A fitted model's guesses for possibly hypothetical materials:

Q: What does ML-r²SCAN with HSE06 band edges give for a fluorine atom occupying a tellurium lattice site (FTe) in orthorhombic FeTe2 [Pnnm, no. 58] (growth conditions giving the lowest defect formation energy) (remark: further charges may be stable)?
A: The formation energy with Fermi level in mid gap is 2.42 eV.

Task: estimate the ML model of the study of a defect (r²SCAN, against HSE06's band edges) result for a palladium atom occupying a silver lattice site (PdAg) in tetragonal Ag2CdS4Si [I-42m, no. 121] (remark: further charges may be stable).
Answer: defect's formation energy in mid-gap, under the growth that favours it 1.05 eV